Predictions of a model fitted to DFT for possibly hypothetical materials (not first-principles results).

Task: estimate the ML-HSE result for the point defect Si_Se in K2BeSiSe4 [I-4] (remark: further charges may be stable).
Answer: (0/−1) defect level above the top of the valence band 2.07 eV

Q: What does ML-r²SCAN give for ZrHfPdAu [F-43m]?
A: The intraband plasma frequency is 5.32 eV.

Task: estimate the ML-r2SCAN+D4 result for AsS2 [P-3m1].
Answer: formation energy from the elements 0.04 eV/atom

Q: What does ML-r²SCAN give for Ni3In4(20-1) [C2/m]?
A: The DFT-r2SCAN adsorption energy of atomic hydrogen is -0.43 eV.